Estimates for ideal, clean interfaces

film of cubic V3Si(110) on cubic SrPd2(111)
functional: ML-r²SCAN+rVV10
work of separation: 2.78 J/m²

film of hexagonal BaAg5(0001) on tetragonal TaO2(100)
functional: ML-r²SCAN+rVV10
work of separation: 1.07 J/m²

film of defect chalcopyrite ZnAl2Te4(100) on cubic GaP(100)
functional: ML-r²SCAN+rVV10
work of separation: 1.68 J/m²

Ba(110)/Ca-terminated CaZrO3(010) interface
functional: ML-r²SCAN+rVV10
remark: this method failed a lab check: a work of adhesion's change between two substrates
work of separation: 0.75 J/m²

film of cubic V3Si(110) on fcc Co(100)
functional: ML-r²SCAN+rVV10
work of separation: 4.75 J/m²

Ca(001)/Ta-terminated ε-TaN-structured TaN(0001) interface
functional: ML-r²SCAN+rVV10
remark: this method has passed no lab check, and failed one on pairs that react
work of separation: 2.88 J/m²

film of rhombohedral HgIn(10-14) on cubic SiGe(110)
functional: ML-r²SCAN+rVV10
remark: this method failed a lab check: work of separation
work of separation: 1.61 J/m²

film of trigonal Te(10-10) on orthorhombic BaSiO3(001)
functional: ML-r²SCAN+rVV10
work of separation: 0.29 J/m²

W(110)/V-terminated VB2(0001) interface
functional: ML-r²SCAN+rVV10
remark: this method has passed no lab check, and failed one on pairs that react
work of separation: 6.4 J/m²

film of C15 YRh2(100) on monoclinic TaON(100)
functional: ML-r²SCAN+rVV10
remark: this method failed a lab check: work of separation
work of separation: 2.25 J/m²

film of tetragonal Nb5Se4(100) on orthorhombic Cu2GeTe3(010)
functional: ML-r²SCAN+rVV10
work of separation: 0.44 J/m²

film of cubic LaH2(110) on hexagonal InGaO3(11-20)
functional: ML-r²SCAN+rVV10
remark: this method failed a lab check: work of separation
work of separation: 2.39 J/m²

P21/c LaVO4(010) on I-42d AgAlSe2(110)
functional: ML-r²SCAN+rVV10
work of separation: 0.97 J/m²

R-3c TeO3(01-12) on Fd-3m C(100)
functional: ML-r²SCAN+rVV10
work of separation: 2.37 J/m²

film of tetragonal Ti4O5(001) on cubic RbBr(100)
functional: ML-r²SCAN+rVV10
remark: this method failed a lab check: work of separation
work of separation: 0.6 J/m²

film of hexagonal Zr5Si3(0001) on rhombohedral KLuS2(0001)
functional: ML-r²SCAN+rVV10
remark: this method failed a lab check: work of separation
work of separation: 1 J/m²

Rh(111)/Co-terminated CoSi(111) interface
functional: ML-r²SCAN+rVV10
remark: this method has passed no lab check, and failed one on pairs that react
work of separation: 4.25 J/m²

film of rhombohedral Bi2Se3(0001) on rhombohedral Sr2NI(0001)
functional: ML-r²SCAN+rVV10
work of separation: 0.15 J/m²

film of fcc Pd(111) on cubic GaAs(111)B
functional: ML-r²SCAN+rVV10
remark: this method failed a lab check: work of separation
work of separation: 2.68 J/m²

film of tetragonal MoSi2(001) on bcc V(110)
functional: ML-r²SCAN+rVV10
work of separation: 4.71 J/m²

film of cubic Co2MnGa(110) on tetragonal Bi2O2Te(103)
functional: ML-r²SCAN+rVV10
remark: this method failed a lab check: work of separation
work of separation: 1.61 J/m²

film of MAX-phase Ti2AlN(0001) on cubic CdSe(111)A
functional: ML-r²SCAN+rVV10
remark: this method failed a lab check: work of separation
work of separation: 2.73 J/m²

I4/mcm CoSn2(110) on R-3m Ba3Nb2O8(0001)
functional: ML-r²SCAN+rVV10
remark: this method failed a lab check: work of separation
work of separation: 0.54 J/m²

Pm-3n Nb3Ge(100) on I-4 Cu2ZnSnSe4(100)
functional: ML-r²SCAN+rVV10
remark: this method failed a lab check: work of separation
work of separation: 2.95 J/m²